Within ML-r²SCAN with HSE06 band edges, ZrOs2/Ge(100) (remark: this method failed a lab check) is found to have an n-type Schottky barrier height of 0.42 eV.
Gd3Si5/AlN(10-10) was studied in ML-r²SCAN with HSE06 band edges (remark: this method failed a lab check; 4f levels left out), where its n-type Schottky barrier height equals 2.40 eV.
Within ML-r²SCAN with HSE06 band edges, Pd5B2/BeTe(001) (remark: this method failed a lab check) is found to have an n-type Schottky barrier height of 1.84 eV.
Within ML-r²SCAN with HSE06 band edges, Rh2Si/GaN(0001) (remark: this method failed a lab check) is found to have an n-type Schottky barrier height of 1.22 eV.
Within ML-r²SCAN with HSE06 band edges, PtSi on H-terminated diamond(110) (remark: this method failed a lab check) is found to have an n-type Schottky barrier height of 4.91 eV.
Within ML-r²SCAN with HSE06 band edges, V2H/BP(001) (remark: this method failed a lab check) is found to have an n-type Schottky barrier height of 0.98 eV.
Ru2Si/GaN(10-10) was studied in ML-r²SCAN with HSE06 band edges (remark: this method failed a lab check), where its n-type Schottky barrier height equals 1.07 eV.
La2Ni3/Ga2AsSb(110) was studied in ML-r²SCAN with HSE06 band edges (remark: this method failed a lab check), where its n-type Schottky barrier height equals 0.11 eV.
HfPd3/6H-SiC(0001) was studied in ML-r²SCAN with HSE06 band edges (remark: this method failed a lab check), where its n-type Schottky barrier height equals 1.31 eV.
TaRh3/diamond(111) was studied in ML-r²SCAN with HSE06 band edges (remark: this method failed a lab check), where its n-type Schottky barrier height equals 4.26 eV.
OsO2/Si(100), with interfacial La was studied in ML-r²SCAN with HSE06 band edges (remark: this method failed a lab check), where its n-type Schottky barrier height equals 0.40 eV.
Within ML-r²SCAN with HSE06 band edges, Hf5Ge3/AlN(10-10) (remark: this method failed a lab check) is found to have an n-type Schottky barrier height of 2.38 eV.
Within ML-r²SCAN with HSE06 band edges, Nb3Ir/AlN(0001) (remark: this method failed a lab check) is found to have an n-type Schottky barrier height of 2.68 eV.
Within ML-r²SCAN with HSE06 band edges, ZrPt3/O-terminated diamond(100) (remark: this method failed a lab check) is found to have an n-type Schottky barrier height of 3.39 eV.
Within ML-r²SCAN with HSE06 band edges, AuCu/diamond(100) (remark: this method failed a lab check) is found to have an n-type Schottky barrier height of 4.42 eV.
Within ML-r²SCAN with HSE06 band edges, Pd2B/GaN(000-1) (remark: this method failed a lab check) is found to have an n-type Schottky barrier height of 0.80 eV.
Within ML-r²SCAN with HSE06 band edges, Mo2C/β-Ga2O3(010) (remark: this method failed a lab check) is found to have an n-type Schottky barrier height of 0.49 eV.
Within ML-r²SCAN with HSE06 band edges, Nb2Se3/Si(100), with interfacial Ge (remark: this method failed a lab check) is found to have an n-type Schottky barrier height of 0.45 eV.
CoGa3/AlGaN2(10-10) was studied in ML-r²SCAN with HSE06 band edges (remark: this method failed a lab check), where its n-type Schottky barrier height equals 1.85 eV.
ScCu/AlGaN2(000-1) was studied in ML-r²SCAN with HSE06 band edges (remark: this method failed a lab check), where its n-type Schottky barrier height equals 1.20 eV.
Within ML-r²SCAN with HSE06 band edges, HfRh3/AlGaN2(10-10) (remark: this method failed a lab check) is found to have an n-type Schottky barrier height of 2.04 eV.
Within ML-r²SCAN with HSE06 band edges, PdSb/Si(110), with interfacial Zn (remark: this method failed a lab check) is found to have an n-type Schottky barrier height of 0.63 eV.
Within ML-r²SCAN with HSE06 band edges, PdSn4 on ZnO(0001) (remark: this method failed a lab check) is found to have an n-type Schottky barrier height of -0.11 eV.
Within ML-r²SCAN with HSE06 band edges, Mo2C/Si(110), with interfacial Sc (remark: this method failed a lab check) is found to have an n-type Schottky barrier height of 0.32 eV.